compound  symmetry  method  long-wavelength Δn
Hf3Mg6Co4Si2O20  Cc, No. 9  ML-r²SCAN shifted to the HSE06 gap  0.0208
Be3Te2S  P3m1, No. 156  ML-r²SCAN+rVV10 shifted to the HSE06 gap  0.031
Si22H14Cl2  P-1, No. 2  ML-r²SCAN+rVV10 shifted to the HSE06 gap  0.165
MgZn3O4  Cm, No. 8  ML-r²SCAN shifted to the HSE06 gap  0.0090
TiAs8O18  C2/c, No. 15  ML-r²SCAN shifted to the HSE06 gap  0.070
CsNa2Cu3P2  R-3m  ML-r²SCAN shifted to the HSE06 gap  0.43
C5H9Br3O2  P21/m, No. 11  ML-r²SCAN+rVV10 shifted to the HSE06 gap  0.115
Tl2ZrO6  R-3, No. 148  ML-r²SCAN+rVV10 shifted to the HSE06 gap  0.123